Estimated by a model fitted to DFT

| crystal | method | remark | work per unit area to separate the interface into two free surfaces [J m⁻²] |
|---|---|---|---|
| film of cubic Co(110) on InSe(0001) (P6₃/mmc) | ML-r2SCAN+rVV10 | this method failed a lab check: work of separation | 1.26 |
| film of cubic Al(100) on cubic LaB₆(111) | ML-r2SCAN+rVV10 | - | 1.37 |
| Pnma ZrPtGe(100) on F-43m GaAs(100) | ML-r2SCAN+rVV10 | this method failed a lab check: work of separation | 3.01 |
| film of cubic Pd(100) on tetragonal ZrAl₃(001) | ML-r2SCAN+rVV10 | - | 5.91 |